Machine-learning estimates, not calculations

- WC-type MoP(0001)/orthorhombic SrBi₂Ta₂O₉(110) stack: surrogate r²SCAN+rVV10 (remark: this method failed a lab check: work of separation) work of interfacial separation 1.87 J/m^2
- TiO₂(101) (I4₁/amd)/monoclinic Sc₂Si₂O₇(110) stack: surrogate r²SCAN+rVV10 work of interfacial separation 1.19 J/m^2
- C2/m Pt3Si(10-1) on Pm-3m BaMoO3(110): surrogate r²SCAN+rVV10 work of interfacial separation 1.65 J/m^2
- orthorhombic BaNb₂O₆(021)/rock-salt KH(100) stack: surrogate r²SCAN+rVV10 work of interfacial separation 0.46 J/m^2
- P6322 Ni3N(11-21) on Pm-3m CoAl(110): surrogate r²SCAN+rVV10 work of interfacial separation 3.84 J/m^2
- rhombohedral LaCuO₃(011̄2)/cubic BeS(100) stack: surrogate r²SCAN+rVV10 (remark: this method failed a lab check: work of separation) work of interfacial separation 2.25 J/m^2
- I4/m Ba2CaWO6(110) on Pnma SrHfO3(010): surrogate r²SCAN+rVV10 work of interfacial separation 2.76 J/m^2
- PbFCl-type BaHCl(001)/cubic MnO(100) stack: surrogate r²SCAN+rVV10 work of interfacial separation 0.48 J/m^2
- P6/mmm YSi2(10-10) on Fm-3m Al(100): surrogate r²SCAN+rVV10 work of interfacial separation 2.1 J/m^2
- Ir(001) on Ti-ended Ti2AlC(0001) (211 MAX structure): surrogate r²SCAN+rVV10 (remark: this method has passed no lab check, and failed one on pairs that react) work of separation (WoS) 6.98 J/m^2
- tetragonal Pr₂O₂Te(103)/orthorhombic K₂PtS₂(011) stack: surrogate r²SCAN+rVV10 work of interfacial separation 0.5 J/m^2
- chalcopyrite AgAlTe₂(101)/cubic InSb(110) stack: surrogate r²SCAN+rVV10 work of interfacial separation 0.53 J/m^2
- rock-salt NdSb(100)/rutile IrO₂(101) stack: surrogate r²SCAN+rVV10 work of interfacial separation 2.5 J/m^2
- hexagonal SrPd₅(101̄0)/cubic RbCaF₃(100) stack: surrogate r²SCAN+rVV10 (remark: this method failed a lab check: work of separation) work of interfacial separation 0.7 J/m^2
- C15 HfMo₂(100)/L12 VRh₃(100) stack: surrogate r²SCAN+rVV10 work of interfacial separation 5.37 J/m^2
- trigonal SrZn₂P₂(0001)/β-YSF(0001) stack: surrogate r²SCAN+rVV10 work of interfacial separation 0.81 J/m^2
- bcc Na(110)/trigonal SrGeTeO₆(112̄0) stack: surrogate r²SCAN+rVV10 (remark: this method failed a lab check: work of separation) work of interfacial separation 2.27 J/m^2
- TaN(101̄1) (P6̄m2)/tetragonal TaO₂(100) stack: surrogate r²SCAN+rVV10 work of interfacial separation 2.7 J/m^2
- hexagonal Hf₂S(101̄2)/fluorite-type HgF₂(111) stack: surrogate r²SCAN+rVV10 (remark: this method failed a lab check: work of separation) work of interfacial separation 5.31 J/m^2
- M-LiTa₃O₈(110)/tetragonal SnO(001) stack: surrogate r²SCAN+rVV10 work of interfacial separation 0.28 J/m^2
- cubic Pd₃Sn(111)/WC-type ZrTe(101̄1) stack: surrogate r²SCAN+rVV10 work of interfacial separation 2.62 J/m^2
- P63/mmc Hf(0001) on Fddd TiSi2(010): surrogate r²SCAN+rVV10 work of interfacial separation 3.74 J/m^2
- tetragonal AlInP₂(112) [zincblende (110)]/tetragonal CdSnP₂(110) stack: surrogate r²SCAN+rVV10 work of interfacial separation 1.74 J/m^2
- monoclinic Bi₂In₄S₉(100)/rhombohedral BaTiO₃(112̄0) stack: surrogate r²SCAN+rVV10 work of interfacial separation 0.72 J/m^2
- hexagonal BaAg₅(0001)/monoclinic Ni₃Sn₄(100) stack: surrogate r²SCAN+rVV10 work of interfacial separation 2 J/m^2
- hexagonal Tm(0001)/rhombohedral RbNdSe₂(101̄4) stack: surrogate r²SCAN+rVV10 (remark: this method failed a lab check: work of separation) work of interfacial separation 1.29 J/m^2
- tetragonal Si₃Ge(110) [diamond structure (100)]/orthorhombic CaZrO₃(100) stack: surrogate r²SCAN+rVV10 work of interfacial separation 1.32 J/m^2
- Pnma LaYO3(001) on F-43m InP(100): surrogate r²SCAN+rVV10 work of interfacial separation 1.1 J/m^2
- orthorhombic YFeO₃(001)/orthorhombic RbO(011) stack: surrogate r²SCAN+rVV10 work of interfacial separation 0.48 J/m^2
- tetragonal CaHCl(001)/defect chalcopyrite ZnAl₂Se₄(100) stack: surrogate r²SCAN+rVV10 work of interfacial separation 0.21 J/m^2
- Pnma SrHfO3(010) on I-42d ZnGeAs2(100): surrogate r²SCAN+rVV10 work of interfacial separation 1.24 J/m^2
- rhombohedral HgIn(011̄2)/cubic LiBr(100) stack: surrogate r²SCAN+rVV10 (remark: this method failed a lab check: work of separation) work of interfacial separation 0.34 J/m^2